Q: What does ML-r2SCAN give for MgRuAl in P4/nmm?
A: The predicted band gap is 0.00 eV.

Task: estimate the ML-r2SCAN result for HfAlC in Imm2, orthorhombic.
Answer: predicted band gap 0.00 eV

Q: What does ML-r2SCAN give for K₄NaLiAsPO₈ in P-1, triclinic?
A: The predicted band gap is 4.71 eV.

Task: estimate the ML-r2SCAN result for TaRhAl₆ in P4/mmm, tetragonal.
Answer: predicted band gap 0.00 eV

Task: estimate the ML-r2SCAN result for SrGa₂GeSiO₈ in P2₁/c, monoclinic.
Answer: predicted band gap 4.25 eV

Task: estimate the ML-r2SCAN result for Fe₂PtAl₃ in P4/mmm, tetragonal.
Answer: predicted band gap 0.00 eV

Task: estimate the ML-r2SCAN result for LaNi₃Ge₂ in Imma, orthorhombic.
Answer: predicted band gap 0.00 eV

Task: estimate the ML-r2SCAN+rVV10 result for Tl2Sr3Br8 in C2/m.
Answer: predicted band gap 4.45 eV